These calculated values have been blurred a little, so none is exact

monoclinic HfO2, one Cu atom in an interstitial position with N on the O sublattice as its nearest neighbour / approximate HSE06 (remark: the host may rearrange around N_O–Cu_i(-2)) / binding energy (positive if they attract) (N_O(-1) + Cu_i(-1) → N_O–Cu_i(-2)): 0.22 eV
α-Al2O3, magnesium in place of one aluminum atom paired with a Ti_Al substitution / approximate HSE06 / equilibrium binding energy at mid-gap: 0.75 eV